Estimates, from a fitted model

Columns: ML-estimated energy gap [electronvolts]; ML-estimated bulk modulus [gigapascals]; ML-estimated rigidity [GPa]; ML-estimated melting temperature [kelvin]; ML-estimated highest phonon frequency [meV]
NdCr0.5P0.5O3, 2.7 152 68 2080 109
Cs3Sb1.88Bi0.12Br9, 2.5 13.1 7.2 941 26.0
In3DyB4O12, 4.9 159 58 1772 166
PrAgS2, 2.1 65 28.5 1533 34.3
monoclinic Tl2SiPbS4 (P21/c), 2.2 24.0 10.5 928 65.9
WAl2O6, 4.0 232 143 1934 113
Rb4NaLiNi6S9, 1.2 31.8 17.2 1201 57.6
Ge2Te, 0.56 36.0 20.2 826 30.0
Ni2Mo3S8, 0.58 81 46.5 1316 55.7
Ti0.76Mg0.24O2, 3.2 174 78 1860 103
cubic BiNaCs2Br6 (Fm-3m), 2.6 16.8 8.9 895 22.2
CsAsSe1.9Te0.1, 1.6 13.8 7.5 771 34.7
CoCuSe2, 0.29 78 27.3 1125 34.5
orthorhombic I2O5Tb (Pbam), 3.1 58 28.2 1208 94.0
Mg2Co2AgB5O13, 2.7 158 72 1469 167
tetragonal Al0.18Ga2.82Fe (P42/mnm), 0.40 99 70 1031 44.6
Ga1.9Sn0.1O3, 4.9 182 77 1847 97.2
Rb0.9Cs0.1NbF6, 6.5 13.5 8.5 587 86.0
Ba0.95Sr0.05O, 4.2 75 36.0 2131 26.2
cadmium selenate, 4.1 63 27.4 1045 111
Cs0.98ErZnCu0.02Se3, 2.5 27.5 16.6 1497 28.8
HgSiAg2S4, 2.2 58 17.3 1131 67.3
CdCu1.69SiAg0.31Se4, 1.9 67 22.9 1169 53.0
V0.42Ti0.58O2, 1.3 174 79 1915 103